compound & theory & remark & formation energy [eV/atom] \\
\hline
melt-quenched amorphous Al–Ta–O–N (26.7 at.% Al, 11.4 at.% Ta, 48.2 at.% O and 13.6 at.% N) & ML-DFT-r2SCAN & a learned potential made the glass & -2.58 \\
melt-quenched amorphous Si$_{20.6}$Al$_{11.4}$Mg$_{4.8}$O$_{63.2}$ & ML-DFT-r2SCAN & a learned potential made the glass & -2.97 \\
amorphous Mg56As38Ta6 oxynitride with 35% N & ML-DFT-r2SCAN & a learned potential made the glass & -1.94 \\
melt-quenched amorphous SiTeS (atomic ratio Si:Te:S = 18:23:59) & ML-r²SCAN+D3 & a learned potential made the glass & -0.34 \\
melt-quenched amorphous GeAsTeSe (atomic ratio Ge:As:Te:Se = 20:15:22:43) & ML-r²SCAN+D3 & a learned potential made the glass & -0.05 \\
amorphous As32Sb5Si4Se40Te19 & ML-r²SCAN+D3 & a learned potential made the glass & -0.03 \\
melt-quenched amorphous Si$_{12.3}$Mg$_{10}$Al$_{8.9}$Ta$_{5.9}$O$_{62.8}$ & ML-DFT-r2SCAN & a learned potential made the glass & -2.98 \\
amorphous Ge88Ta12 oxide & ML-DFT-r2SCAN & a learned potential made the glass & -2.23 \\
amorphous In44Mg28As20Ti8 oxynitride with 40% N & ML-DFT-r2SCAN & a learned potential made the glass & -1.65 \\
melt-quenched amorphous Si–Sc–Ti–O–N (31.1 at.% Si, 2.5 at.% Sc, 2.5 at.% Ti, 49.1 at.% O and 14.7 at.% N) & ML-DFT-r2SCAN & a learned potential made the glass & -2.47 \\
amorphous Si69Ta31 oxynitride with 30% N & ML-DFT-r2SCAN & a learned potential made the glass & -2.25 \\
amorphous Sb81Y19 oxynitride with 37% N & ML-DFT-r2SCAN & a learned potential made the glass & -1.41 \\